Cu4ZrO4 in P1 was studied in ML-r2SCAN+rVV10, where its formation enthalpy equals -1.5 eV/atom.